Estimates, from a fitted model

# ML-estimated T_m [kelvin]; ML-estimated thermal conductivity [W/(m K)]; ML-estimated Debye temperature [kelvins]; ML-estimated isotropic shear modulus [GPa]
PrHg2, 1311 13.3 171 26.9
BaCd2, 895 10.1 153 13.4
Li5NF2, 1080 4.04 703 41.9
CuBi(TeSe3)2, 670 0.65 165 13.6
AlHSe2, 771 4.03 227 14.5
RbKBr2, 922 2.06 149 7.1
Co3Ge, 1351 25.4 391 67
Gd5Os2O12, 2177 2.71 386 73
Sn4Sb2O7, 1119 2.79 262 25.9
Rb3PrBr6, 975 0.59 126 6.2
Tl4HgCl6, 566 0.304 116 7.4
VCo2, 1523 17.2 463 87
SrTl2Ir2S3O16, 1024 1.68 254 22.0
Nd26Sn9Ru8, 1289 0.94 187 25.7
Cs3EuCl6, 968 0.88 131 6.6
Cs1.32Rb0.68, 321 19.1 44.4 0.81
ZnSO3, 878 2.25 363 26.2
F6Cl4S2, 205 1.31 155 3.91
TlInO2, 1328 2.93 245 33.7
K3SmBr6, 938 0.72 142 6.8
TiSn, 1579 4.42 321 52
S0.2Te0.8O3, 922 8.0 427 57
GeTlFeSe4, 876 0.84 168 12.4
Ag2BeGeO4, 1325 1.75 317 31.4